Estimates for ideal, clean interfaces

Task: estimate the surrogate r2SCAN+rVV10 result for the NdSb(100)/Zr2Si(001) interface.
Answer: ideal work of separation 2.19 J/m²

Task: estimate the surrogate r2SCAN+rVV10 result for the TiSb2(101)/Al(111) interface.
Answer: ideal work of separation 1.53 J/m²

Task: estimate the surrogate r2SCAN+rVV10 result for the MoSi2(110)/SrTiO3(100) interface (remark: this method failed a lab check: work of separation).
Answer: ideal work of separation 1.36 J/m²

Q: What does surrogate r2SCAN+rVV10 give for the SrNb4O6(001)/LaAsTe(101) interface (remark: this method failed a lab check: work of separation)?
A: The ideal work of separation is 1.21 J/m².